# Properties predicted by machine learning for materials that may not exist (not first-principles results)

formula	space group	functional	result
Np2Se5	P4_2/nmc	ML-r2SCAN+rVV10	mean linear thermal expansion at 300 K 14.3 ppm/K
ordered Cd0.2Zn0.8Se	I-4	ML-r2SCAN, quasi-harmonic to first order	mean linear thermal expansion at 300 K by r2SCAN 7.3 10⁻⁶/K
Ru4YLaSi4	P4/mmm	ML-r2SCAN, quasi-harmonic to first order	mean linear thermal expansion at 300 K by r2SCAN 7.4 10⁻⁶/K
ScRhB2O6	R32	ML-r2SCAN, quasi-harmonic to first order	mean linear thermal expansion at 300 K by r2SCAN 4.0 10⁻⁶/K
PdIn3	Im-3	ML-DFT-r2SCAN	mean linear thermal expansion at 300 K 14.8 ppm/K
AgCuCdSiS4	I-4	ML-DFT-r2SCAN	mean linear thermal expansion at 300 K 8.0 ppm/K
Cr2Nb2SbTe	P4mm	ML-DFT-r2SCAN	mean linear thermal expansion at 300 K 11.3 ppm/K
NiAsP	Pmn2_1	ML-r2SCAN, quasi-harmonic to first order	mean linear thermal expansion at 300 K by r2SCAN 9.0 10⁻⁶/K
Ba2ErRuO6	Fm-3m	ML-r2SCAN, quasi-harmonic to first order	mean linear thermal expansion at 300 K by r2SCAN 7.3 10⁻⁶/K
PtCo3	Pmma	ML-r2SCAN, quasi-harmonic to first order	mean linear thermal expansion at 300 K by r2SCAN 11.4 10⁻⁶/K
Sr3Li3InCu6	C2/m	ML-r2SCAN, quasi-harmonic to first order	mean linear thermal expansion at 300 K by r2SCAN 20.5 10⁻⁶/K
ZnFe	I422	ML-r2SCAN, quasi-harmonic to first order	mean linear thermal expansion at 300 K by r2SCAN 15.0 10⁻⁶/K
Mg8TeS7	Cmc21	ML-r2SCAN, quasi-harmonic to first order	mean linear thermal expansion at 300 K by r2SCAN 5.7 10⁻⁶/K
RhMnC2	P4/mmm	ML-r2SCAN, quasi-harmonic to first order	mean linear thermal expansion at 300 K by r2SCAN 8.5 10⁻⁶/K
Be6Ra4Si3O16	P-1	ML-r2SCAN, quasi-harmonic to first order	mean linear thermal expansion at 300 K by r2SCAN 8.6 10⁻⁶/K
RhNb7Rb4O16	P-1	ML-r2SCAN, quasi-harmonic to first order	mean linear thermal expansion at 300 K by r2SCAN 7.0 10⁻⁶/K
Mg3BeSe4	P-43m	ML-r2SCAN, quasi-harmonic to first order	mean linear thermal expansion at 300 K by r2SCAN 6.6 10⁻⁶/K
Ca2Sc13Cu3Ge17	P63/mmc	ML-DFT-r2SCAN	mean linear thermal expansion at 300 K 12.7 ppm/K
ordered Ga0.5Al0.5Sb	I-42d	ML-DFT-r2SCAN	mean linear thermal expansion at 300 K 5.7 ppm/K
Pt2Ni5Ga2In8Ho2	P3m1	ML-DFT-r2SCAN	mean linear thermal expansion at 300 K 13.2 ppm/K
PtCuTe2	P-3m1	ML-DFT-r2SCAN	mean linear thermal expansion at 300 K 15.2 ppm/K
AlCr4Te8	F-43m	ML-r2SCAN, quasi-harmonic to first order	mean linear thermal expansion at 300 K by r2SCAN 12.0 10⁻⁶/K
BeLaB3S7	Pc	ML-r2SCAN, quasi-harmonic to first order	mean linear thermal expansion at 300 K by r2SCAN 8.3 10⁻⁶/K
BaSr2La6O12	P-6	ML-r2SCAN, quasi-harmonic to first order	mean linear thermal expansion at 300 K by r2SCAN 12.0 10⁻⁶/K
BiGa2LaO6	P2_1	ML-DFT-r2SCAN	mean linear thermal expansion at 300 K 8.5 ppm/K
Cr2AlKO8	P-3m1	ML-DFT-r2SCAN	mean linear thermal expansion at 300 K 14.9 ppm/K
MgSc2O4	Fd-3m	ML-DFT-r2SCAN	mean linear thermal expansion at 300 K 6.9 ppm/K
Sn3N4	I-43d	ML-r2SCAN, quasi-harmonic to first order	mean linear thermal expansion at 300 K by r2SCAN 3.4 10⁻⁶/K
Fe4LaSi2	P4/nmm	ML-DFT-r2SCAN	mean linear thermal expansion at 300 K 10.6 ppm/K
AlSbO4	P2/c	ML-r2SCAN, quasi-harmonic to first order	mean linear thermal expansion at 300 K by r2SCAN 4.9 10⁻⁶/K
TaUC2	P6_3/mmc	ML-r2SCAN, quasi-harmonic to first order	mean linear thermal expansion at 300 K by r2SCAN 5.2 10⁻⁶/K
MoHf15O9N16	R3	ML-r2SCAN, quasi-harmonic to first order	mean linear thermal expansion at 300 K by r2SCAN 5.8 10⁻⁶/K